Surrogate-model predictions

[ML-DFT-HSE06] β-Ga2O3 (space group C2/m), Ga(i)–Ga(i) complex: binding energy (positive if they attract) (Ga_i(+1) + Ga_i(+1) → Ga_i–Ga_i(+2)) = 0.38 eV